ML-r2SCAN+rVV10 gives orthorhombic TlGdSe2 (#60) (for T = 300 K) a kL (no isotope scattering) of 0.9 W/m-K.
ML-r²SCAN gives monoclinic CoSF (#10) (temperature: 300) an average lattice thermal conductivity κL at 300 K without isotope scattering (Boltzmann transport equation, r2SCAN) of 9 W/m-K.
ML-r²SCAN predicts that rhombohedral YCu3Te3 (#148) (temperature: 300) has an average lattice thermal conductivity κL at 300 K without isotope scattering (Boltzmann transport equation, r2SCAN) of 1.0 W/m-K.
ML-r²SCAN gives orthorhombic YHf3Ti3InN10 (#31) (temperature: 300) an average lattice thermal conductivity κL at 300 K without isotope scattering (Boltzmann transport equation, r2SCAN) of 5 W/m-K.
ML-r2SCAN+rVV10 predicts that orthorhombic Sr3Al2P4 (#58) has an average lattice thermal conductivity κL at 300 K without isotope scattering (Boltzmann transport equation, r2SCAN) of 4 W/m-K.
ML-r²SCAN gives YTa3S6 (P6322) an average lattice thermal conductivity κL at 300 K without isotope scattering (Boltzmann transport equation, r2SCAN) of 15 W/m-K.
ML-r²SCAN gives orthorhombic Mn3AlAs3 (#20) (temperature: 300) an average lattice thermal conductivity κL at 300 K without isotope scattering (Boltzmann transport equation, r2SCAN) of 2.8 W/m-K.
ML-r2SCAN+rVV10 gives orthorhombic SnS (#62) (for T = 300 K) a kL (no isotope scattering) of 2.5 W/m-K.
ML-r²SCAN predicts that BaCa2O3 (P21/m) (temperature: 300) has an average lattice thermal conductivity κL at 300 K without isotope scattering (Boltzmann transport equation, r2SCAN) of 3 W/m-K.
ML-r2SCAN+rVV10 gives orthorhombic SnZn2S3 (#42) an average lattice thermal conductivity κL at 300 K without isotope scattering (Boltzmann transport equation, r2SCAN) of 2.7 W/m-K.
ML-r²SCAN gives orthorhombic KAgNpS3 (#63) (for T = 300 K) a kL (no isotope scattering) of 2.0 W/m-K.
ML-r²SCAN predicts that orthorhombic La2AgInS5 (#36) has an average lattice thermal conductivity κL at 300 K without isotope scattering (Boltzmann transport equation, r2SCAN) of 1.1 W/m-K.